Estimated by a model fitted to DFT

| Crystal | Method | Remark | Work of separation W_sep [J m-2] |
|---|---|---|---|
| Fm3̄m Mg₂Sn(110)/R3̄m RbSmSe₂(101̄4) | ML-estimated r²SCAN+rVV10 | - | 0.68 |
| Fm3̄m BaO(100)/I4₁/a BaMoO₄(112) | ML-estimated r²SCAN+rVV10 | - | 0.6 |
| Pm3̄m NbIr₃(110)/I4̄ Cu₂ZnSnSe₄(100) | ML-estimated r²SCAN+rVV10 | this method failed a lab check: work of separation | 2.87 |
| I4/mmm BaO2(001) on P-4m2 InGaSb2(001) [zincblende (100)] | ML-estimated r²SCAN+rVV10 | - | 0.55 |
| Fm3̄m Pd(111)/P6₃/mmc Cr₂AlC(0001) | ML-estimated r²SCAN+rVV10 | - | 6.05 |
| Ag(001) in contact with MgB-terminated MgB₂(101̄4) | ML-estimated r²SCAN+rVV10 | this method has passed no lab check, and failed one on pairs that react | 1.99 |
| I4/mcm TiSb2(101) on Pm-3m TiIr3(110) | ML-estimated r²SCAN+rVV10 | - | 3.64 |
| Fm3̄m Pd(100)/Fm3̄m Ni(100) | ML-estimated r²SCAN+rVV10 | - | 4.18 |
| Pm-3m NiAl(110) on R-3m MoB2(01-12) | ML-estimated r²SCAN+rVV10 | - | 3.19 |
| Fm3̄m PaN(100)/Fm3̄m Pt(111) | ML-estimated r²SCAN+rVV10 | - | 4.78 |
| P4/nmm CuMnAs(001)/F4̄3m CdS(100) | ML-estimated r²SCAN+rVV10 | this method failed a lab check: work of separation | 1.8 |
| Pnma MoGe₂(001)/Pmc2₁ AlInN₂(110) [wurtzite (10-10)] | ML-estimated r²SCAN+rVV10 | this method failed a lab check: work of separation | 2.09 |